# Predictions of a model fitted to DFT for known or invented materials

At the ML-DFT (r2SCAN) level, Ba2SeO5 (C2/c) shows an ionic dielectric constant of 9.9.